Predictions of a model fitted to DFT for materials that may not exist (not simulated directly).

Within ML-r2SCAN+rVV10 with HSE06 band edges, X1 oxyorthosilicate-type La₂SiO₅(100) with a Cu(001) overlayer is found to have an electron Schottky barrier of 2.60 eV.
Within ML-r2SCAN+rVV10 with HSE06 band edges, BaMg₂Sb₂(0001) on monoclinic Al₂O₃(100) is found to have a ΔEv (BaMg₂Sb₂ relative to Al₂O₃) of 4.44 eV.
The (103) face of MgHg₂PdSe₄ [I-4, no. 82] was studied in ML-r2SCAN+rVV10, where its E_surf equals 0.47 J/m2.
amorphous 68Al₂O₃·32Ta₂O₅ was studied in ML-r2SCAN with HSE06's shift (remark: a learned potential made the glass; this method failed a lab check), where its predicted band gap energy by the Tauc method equals 4.98 eV.
Within ML-r2SCAN+rVV10, the NbS₂/1L-PdS₂ junction is found to have an unrelaxed separation energy per unit area of 0.31 J/m2.
A Fe substitutional on Hf in BaHf₂O₅ [C2/m, no. 12] was studied in ML-HSE06 (remark: further charges may be stable), where its donor level (+/0) above Ev equals 0.47 eV.
Within ML-r2SCAN+rVV10, the (130) surface of Sr2MgAsP [Cmc21] is found to have an E_surf of 0.85 J/m2.
Within ML-r2SCAN, amorphous Fe₇₆Co₉B₁₅ (remark: a learned potential made the glass; the modulus is about 15% above a fully relaxed glass's) is found to have a Young's modulus E of 165 GPa.